Surrogate-model predictions

In(101) on Y2Si2O7(110) (thortveitite structure) by ML-r2SCAN+rVV10 (remark: this method failed a lab check: a work of adhesion's change between two substrates) -> reversible work per unit area to separate the interface into two free surfaces 0.5 J m⁻²